Rough figures, taken from calculations and perturbed at random

## rhombohedral lithium tantalate in R3c, diffusion of interstitial Be, rhombohedral, q=+2
approximate HSE06 results
migration barrier (within the (0 0 1) plane): 0.43 eV

## ZnSe in F-43m, Sn migration by the interstitial mechanism, zinc-blende, charge 0
approximate r²SCAN results
migration barrier (in all three dimensions): 0.61 eV

## HfO2 in Pca21, Ru migration by the interstitial mechanism, polar orthorhombic, charge +2
approximate r²SCAN results
migration barrier (along [0 0 1]): 3.22 eV

## cubic boron nitride in F-43m, B-vacancy-assisted migration of B-site Sn, zinc-blende, q=-2
approximate HSE06 results
migration barrier (in all three dimensions): 3.85 eV

## LaAlO3 in R-3c, Pt migration by the interstitial mechanism, rhombohedral, charge +2
approximate r²SCAN results
migration barrier (in all three dimensions): 3.86 eV

## trigonal germanium dioxide in P3121, diffusion of interstitial Hf, α-quartz, q=+2
approximate r²SCAN results
remark: The program warned of excitonic_instability at the lowest form or on the highest hop, so an electronic state may not be the lowest; At the highest saddle the closed shell isn't the lowest electronic state
migration barrier (along [0 0 1]): 2.14 eV

## cubic yttrium oxide in Ia-3, diffusion of interstitial W, bixbyite, q=+6
approximate HSE06 results
remark: In r2SCAN a form with the displaced host atom further from the guest, or the host further rearranged, lies up to 0.9 eV below the lowest compact form
migration barrier (in all three dimensions): 2.36 eV

## AlN in P63mc, Pt migration by the interstitial mechanism, wurtzite, charge 0
approximate r²SCAN results
migration barrier (within the (0 0 1) plane): 1.37 eV